Q: What does ML-DFT-HSE06 give for Cs2MoO2S2 in R3, no. 146?
A: The estimated E_gap with SO coupling is 3.45 eV.

Q: What does ML-DFT-r2SCAN give for Pt5Ag3 in Cmmm?
A: The maximum plasma frequency is 5.90 eV.